# Approximate values from a learned model (not simulated directly)

According to ML-r2SCAN meta-GGA, Ti$_3$Al$_2$C$_4$ in Amm2 has a shear modulus of 159 GPa.
According to an ML model of the study of a defect (r2SCAN, against HSE06's band edges, with one trapped carrier's self-interaction removed), a Zr interstitial ($\mathrm{Zr_{i}}$) in C$_{18}$H$_{12}$N$_6$ in P$\bar{1}$ (remark: further charges may be stable) has a formation energy of the defect with the Fermi level at mid-gap, under growth conditions that favour it of 5.43 eV.
According to ML-r2SCAN+U, TlRaIO$_6$ in P312 has a B$_0$ of 78 GPa.
At the ML-r2SCAN+rVV10 level, Mn$_2$ZnC$_4$O$_9$ in C2/c shows an effective mass of holes of 9.1 m_e.
At the ML-r2SCAN meta-GGA level, amorphous Si59Al26Y15 oxynitride with 6% N (remark: a learned potential made the glass) shows a predicted electronic band gap taking tail states into account of 4.13 eV.
According to ML-r2SCAN with HSE06 band edges, a PtSn/InAlAs$_2$ (001) Schottky junction (remark: this method failed a lab check) has a barrier height Φ$_{Bn}$ of 0.63 eV.
According to ML-r2SCAN meta-GGA, LaMg$_3$Zn in P2$_1$/m has a shear modulus of 20.7 GPa.
At the ML-r2SCAN meta-GGA level, Er$_4$Nb$_6$Sn$_3$Ge$_9$ in I4/mcm shows a resistivity ρ at 300 K of 100 μΩ cm.
At the ML-HSE06 + spin-orbit coupling level, an InGaN (In content 12.5%)/In$_{0.25}$Al$_{0.625}$Ga$_{0.125}$N heterostructure, pseudomorphic on AlN(0001) (remark: this method failed a lab check) shows a ΔE$_v$ (In$_{0.125}$Ga$_{0.875}$N relative to In$_{0.25}$Al$_{0.625}$Ga$_{0.125}$N) of 0.30 eV.
According to ML-r2SCAN+rVV10 with HSE06 band edges, the W (110) [Pm$\bar{3}$n]/MgGeAs$_2$ (001) [I$\bar{4}$2d] interface (remark: this method failed a lab check) has a barrier height Φ$_{Bn}$ of 0.91 eV.
At the ML-HSE06 hybrid DFT level, Ag$_2$Mg$_2$MoO$_6$(13$\bar{1}$) in C2/m (from the bulk band edges) shows an IP of 6.41 eV.
According to ML-r2SCAN+rVV10, amorphous B60Si26Y14 oxide (remark: a learned potential made the glass) has a density ρ of 2.60 g/cm³.
According to ML-r2SCAN meta-GGA, Th4Mg3Al8Cu15Ir6 in Pbcm has an enthalpy of formation of -0.52 eV/atom.
According to ML-r2SCAN meta-GGA, PtHf$_2$O$_6$(110) in P4$_2$/mnm has an IP of 6.65 eV.
According to ML-r2SCAN with hybrid band edges, a GaN channel with an a-Ho$_{0.9}$B$_{0.1}$N dielectric (remark: a learned potential made the glass; this method failed a lab check; 4f levels left out) has an electron barrier height of 0.22 eV.
According to ML-r2SCAN meta-GGA, a neutral B monovacancy (VB) in ScNi$_3$B$_2$ in P6/mmm (B-rich growth conditions) has a ΔE$_f$ of 0.64 eV.
According to ML-r2SCAN with hybrid band edges, a GaN channel with an a-NdO$_{0.91}$N$_{0.39}$ dielectric (remark: a learned potential made the glass; this method failed a lab check; 4f levels left out) has an electron barrier height of 0.47 eV.
According to ML-r2SCAN meta-GGA, LaCoSi in P4/nmm has a resistivity ρ at 300 K of 43.5 μΩ cm.
At the ML-r2SCAN+rVV10 with HSE06 band edges level, Cu$_2$SiSe$_3$ (010) [Cc]/Ta$_2$O$_5$ (110) [C2/c] shows a ΔE$_v$ (Cu$_2$SiSe$_3$ relative to Ta$_2$O$_5$) of 3.25 eV.
According to ML-r2SCAN meta-GGA, LaCoS3 in Pnma has an ε(0) of 25.2.
According to ML-r2SCAN+rVV10, the AsRuTe$_4$ homobilayer (remark: this method failed a lab check) has a work of separation of 0.471 J/m2.
At the ML-r2SCAN+rVV10 level, ML arsenene supported on PtTe shows an ideal work of separation (unrelaxed) of 0.32 J/m2.
According to ML-r2SCAN meta-GGA, sodium monophosphide in P2$_1$/c has a B$_0$ of 30.9 GPa.
According to ML-r2SCAN+rVV10, Ba$_3$La$_8$Bi$_4$P$_3$Se$_4$S$_2$ in P2/m has a B$_0$ of 55 GPa.